Rough figures, taken from calculations and perturbed at random

Within approximate HSE06, C occupying one B site in the first coordination shell of a vacant N site in cubic BN (remark: C_B–v_N can rearrange into a lower defect) is found to have an energy of the +2/+1 transition above the valence band top of 2.15 eV.
Within approximate HSE06, a nearest-neighbor pair of Ge substituting for Al and substitutional Ge on the Al sublattice in α-Al2O3 is found to have a complex binding energy with E_F at the valence band's top of -0.28 eV.
The C interstitial directly beside the C_i defect in 4H-SiC was studied in approximate HSE06, where its energy lowering upon pairing, C_i(0) + C_i(+1) → C_i–C_i(+1) equals 4.76 eV.
The nearest-neighbour pair of the Hf_Ga substitutional defect and one Hf atom in place of a host Ga atom in β-Ga2O3 was studied in approximate HSE06, where its energy gain upon Hf_Ga(+1) + Hf_Ga(+1) → Hf_Ga–Hf_Ga(+2) equals -0.51 eV.